ML estimates for possibly hypothetical materials.

In3AsSe2Te (space group Pmn21), (010) surface, from the bulk band edges by ML-r2SCAN+rVV10 → IP 5.26 eV
(102)-oriented RbGe3P3 surface (space group Pmc21), from the bulk band edges by ML-HSE06 → IP 4.62 eV
(10-10)-oriented GaScO3 surface (space group P63cm), from the bulk band edges by ML-r²SCAN → IP 6.34 eV
(001)-oriented MnLa2SrO6 surface (space group Cc), from the bulk band edges by ML-HSE06 → IP 4.71 eV
C5H6ClN3O2 (space group P-1), (010) surface, from the bulk band edges by ML-r²SCAN → IP 6.03 eV
(11-2)-oriented AuPtTeO6 surface (space group C2/c), from the bulk band edges by ML-HSE06 → IP 7.43 eV
(001)-oriented CuNd2KS4 surface (space group Cmcm), from the bulk band edges by ML-HSE06 (remark: 4f levels left out) → IP 5.45 eV
(10-10)-oriented PbB2O3F2 surface (space group P31m), from the bulk band edges by ML-HSE06 → IP 7.79 eV
(10-1)-oriented Ba2(SO4)2·H2O surface (space group P21/m), from the bulk band edges by ML-r²SCAN → IP 7.06 eV
(001)-oriented AlInP2 surface (space group I-42d), from the bulk band edges by ML-r²SCAN → IP 5.43 eV
BaSc2Se4 (space group Pmmn), (001) surface, from the bulk band edges by ML-r²SCAN → IP 5.11 eV
(201)-oriented FeSeS surface (space group P213), from the bulk band edges by ML-r²SCAN → IP 5.56 eV
(011)-oriented W7In7Al9Sr3O48 surface (space group P21/m), from the bulk band edges by ML-r²SCAN → IP 7.29 eV
(100)-oriented Mn4RuO8 surface (space group C2/m), from the bulk band edges by ML-HSE06 → IP 5.25 eV
Rb3H6SeO6Cl3 (space group R-3c), (11-20) surface, from the bulk band edges by ML-r²SCAN → IP 6.51 eV
LaYN2 (space group Pna21), (100) surface, from the bulk band edges by ML-r²SCAN → IP 2.68 eV
(100)-oriented AlGaAgP5 surface (space group I-4), from the bulk band edges by ML-HSE06 → IP 5.65 eV
GeAs4Te7 (space group P-3m1), (0001) surface, from the bulk band edges by ML-HSE06 → IP 4.72 eV
(10-11)-oriented Bi4In4Se3S9 surface (space group P-3m1), from the bulk band edges by ML-HSE06 → IP 5.96 eV
(10-2)-oriented MoLiSbO6 surface (space group P-1), from the bulk band edges by ML-HSE06 → IP 9.30 eV
Ag8SnSe6 (space group Pmn21), (210) surface, from the bulk band edges by ML-HSE06 → IP 5.88 eV
(001)-oriented V3MgO8 surface (space group C2/m), from the bulk band edges by ML-r2SCAN+U → IP 6.43 eV
CaMnF6 (space group R-3), (0001) surface, from the bulk band edges by ML-r2SCAN+U → IP 10.48 eV
(11-20)-oriented LuAsS3 surface (space group R-3c), from the bulk band edges by ML-r²SCAN → IP 5.78 eV